compound	symmetry	case	theory	percent 4-phonon contribution to τ⁻¹ of heat-carrying phonons
CaCoMnF6	P42nm	at 300 K	ML-r2SCAN+U	18.0
monoclinic HfTi2O6	C2/m, No. 12	evaluated at temperature T = 300 K	ML-r²SCAN	10.3
monoclinic Na6La3GdSc2O12	Pm, No. 6	evaluated at temperature T = 300 K	ML-r²SCAN	14.8
DyGa2O4Br	P4/mmm	at 300 K	ML-r²SCAN	8.6
tetragonal YAgSTe	P4/nmm, No. 129	evaluated at temperature T = 300 K	ML-r²SCAN	19.1
cubic RbI	Pm-3m, No. 221	evaluated at temperature T = 300 K	ML-r2SCAN+rVV10	26.5
rhombohedral BiLaTe3	R3m, No. 160	evaluated at temperature T = 300 K	ML-r2SCAN+rVV10	7.7
monoclinic C4H8Br2CoO2	C2/c, No. 15	evaluated at temperature T = 300 K	ML-r2SCAN+rVV10	18.4
monoclinic VO(AsO4)	Cc, No. 9	evaluated at temperature T = 300 K	ML-r²SCAN	11.5
rhombohedral Bi2GaYO6	R3, No. 146	evaluated at temperature T = 300 K	ML-r2SCAN+U	14.9
monoclinic Li4CoGeO6	C2, No. 5	evaluated at temperature T = 300 K	ML-r2SCAN+U	8.6
Sb2BeSe4	C2/m	at 300 K	ML-r2SCAN+rVV10	9.8
Y4Cd3Bi6TeSe17	Fd-3m	at 300 K	ML-r2SCAN+rVV10	10.6
cubic MnTl2S4	Fd-3m, No. 227	evaluated at temperature T = 300 K	ML-r²SCAN	13.4
Cr2Fe3Rh7O20	C2/c	at 300 K	ML-r²SCAN	2.71
triclinic Nb3V2BO14	P1, No. 1	evaluated at temperature T = 300 K	ML-r2SCAN+U	17.5